Source of all values: a machine-learned model estimating the named method's output, not calculations or measurements. Some random noise has been added.

Note on the In(101)/ZrSi2(001) (C49 structure) interface after the addition of S at an areal density of 6.4 nm^-2 (remark: not checked against measurements): relaxed separation energy per unit area with estimated r2SCAN is about 0.4 J/m2.
For the minimum segregation energy (interface minus semiconductor interior, at the most favourable site) for O at an interstitial site at the interface of Pt3In (relaxed from COD 9009698) on Si(110) (remark: an idealized interface), the estimated r2SCAN value is -0.5 eV.
The estimated r2SCAN value of the interfacial dopant segregation energy for an interstitial H atom sitting between the Ca film and the Ge(001) surface (remark: an idealized interface) is -1.13 eV.
Note on Rh(111) bonded to β-gallia-type Ga2O3(010) with 8.7 atoms of O per square nanometre in between (remark: not checked against measurements): work of adhesion (energy per area to part the interface into relaxed surfaces, leaving the impurity where the energy is lower) with estimated r2SCAN is 0.4 J/m².
At the estimated r2SCAN+rVV10 level, the relaxed work of adhesion for Ru(0001) deposited over 9.5 atoms of N per square nanometre on BaO-ended BaZrO3(001) (cubic perovskite structure) (remark: this method failed a lab check: a work of adhesion's change between two substrates) is 0.84 J/m2.
Next is Pb(001)/lithium niobate-type LiNbO3(11-20) with O at 1.29 monolayer coverage between film and substrate (remark: this method failed a lab check: a work of adhesion's change between two substrates), where estimated r2SCAN+rVV10 puts the work of separation after relaxation at 0.19 J/m2.
For a pair of adjacent defects in SiGe comprising an empty Si lattice site and a single Co atom replacing Si, the defect-pair binding energy (all species neutral, positive for attraction) at the estimated HSE06 level of theory is 0.5 eV.
For the pair binding energy (neutral charge states, negative if unbound) of the 1NN complex of an extra Ta atom between lattice sites with a single H atom replacing N in cubic BN, estimated HSE06 yields about 7.91 eV.
The estimated HSE06 value of the defect-defect binding energy for a pair of adjacent defects in SiGe (F-43m) comprising an interstitial F atom and substitutional Cr on the Ge site (remark: all defects neutral) is 1.3 eV.
Next is the Mo(110)/β-gallia-type Ga2O3(100) boundary decorated with 10.0 Mg atoms per square nanometre (remark: this method failed a lab check: a work of adhesion's change between two substrates), where estimated r2SCAN+rVV10 puts the relaxed work of adhesion at 2.00 J/m².
Using estimated r2SCAN, we find that the segregation energy for the Pt_i defect at the boundary between SiGe(001) and a film of amorphous Ti0.6Zn0.4O1.6 (remark: an idealized interface; a learned potential made the glass) is -0.71 eV.
According to estimated HSE06, the complex binding energy (sum of the two neutral formation energies minus that of the neutral pair) for the nearest-neighbour configuration of a single Li interstitial and Mo occupying one Ge site in quartz-type GeO2 equals 3.5 eV.
The predicted pairwise binding energy for the Na-on-Mo substitution in the first coordination shell of the S_i defect in MoS2 (P63/mmc) (remark: all defects neutral), using estimated HSE06, is about 1.40 eV.
Property: dopant segregation energy (best interface site relative to the semiconductor interior, negative if the interface is preferred); system: the HfGe2/Si(110) interface with an interstitial Zn atom (remark: an idealized interface); estimated r2SCAN value: -1.7 eV.
If you need the binding energy (energy released when two neutral defects form a neutral pair) for substitutional Ba on the Ca site with Ge at a site normally held by Ca as its nearest neighbour in fluorite CaF2, estimated HSE06 gives 1.40 eV.
For the interstitial-to-cluster binding energy for one Hf atom in an interstitial position attached to the vacancy-dopant cluster P4V in silicon (remark: all defects neutral), the estimated HSE06 value is 2.2 eV.
The estimated r2SCAN prediction for the relaxed separation energy per unit area of TiN(001) bonded to monazite-type LaPO4(010) with 8.1 atoms/nm² of H in between (remark: not checked against measurements) is 0.17 J/m2.
